Estimated by a model fitted to DFT

When a complex of a Zr_Hf substitution and a Cr atom at an interstitial site in monoclinic HfO2 [P21/c] is calculated with surrogate HSE06, the fixed-charge binding energy for Zr_Hf(0) + Cr_i(+2) → Zr_Hf–Cr_i(+2) is 0.06 eV.
When S substituting for Si paired with one H atom in place of a host C atom at nearest-neighbour distance in 4H-SiC is calculated with ML-estimated HSE06, the binding energy (positive if they attract) (H_C(0) + S_Si(+2) → H_C–S_Si(+2)) is 1.42 eV.
When a nearest-neighbor pair of Ga in place of one O atom and Cu at a Ti site in rutile TiO2 is calculated with ML-estimated HSE06, the binding energy with pair and constituents neutral is 5.11 eV.
When the 1NN complex of Al occupying one Ga site with the Se_As substitutional defect in zinc-blende GaAs is calculated with ML-estimated HSE06, the energy released by the reaction Al_Ga(0) + Se_As(+1) → Al_Ga–Se_As(+1) is 0.03 eV.
When a nearest-neighbor pair of an O atom at an interstitial site and a Ba atom occupying an In site in bixbyite In2O3 [Ia-3] is calculated with estimated HSE06, the equilibrium binding energy at mid-gap is 0.75 eV.
We ran ML-estimated HSE06 on the first-neighbour pair formed by a single Sn atom replacing Al and a single Zr atom replacing Al in wurtzite AlN [P63mc] and found that its energy lowering upon pairing, Sn_Al(-1) + Zr_Al(+1) → Sn_Al–Zr_Al(0) is 1.19 eV.
We ran estimated HSE06 on a complex of boron at a gallium site and a nickel atom at an interstitial site in zinc-blende GaP [F-43m] and found that its binding energy (attraction positive) for B_Ga(0) + Ni_i(+2) → B_Ga–Ni_i(+2) is 0.24 eV.
We ran estimated HSE06 on the Mg-on-Al substitution directly beside Ni at a site normally held by Al in α-Al2O3 and found that its Fermi-level-dependent binding energy at mid-gap is -0.39 eV.
When boron on the silicon site next to sodium in place of one silicon atom in α-quartz SiO2 is calculated with ML-predicted HSE06, the binding energy for all-neutral constituents is 2.49 eV.
When the Na_In-V_O pair in InGaZnO4 [P2/m] (an ordered alloy) is calculated with ML-HSE06, the binding energy (positive if they attract) (Fermi level at the valence band's top) is 0.38 eV.
When a nearest-neighbor pair of interstitial K and a Cl atom at an interstitial site in bixbyite Y2O3 is calculated with surrogate HSE06, the binding energy (positive if they attract) (between neutral defects) is 3.36 eV.
When a vacancy on the O site next to a V_Zr vacancy in monoclinic ZrO2 is calculated with ML-predicted HSE06, the energy lowering upon pairing, v_O(+2) + v_Zr(0) → v_O–v_Zr(+2) is 1.03 eV.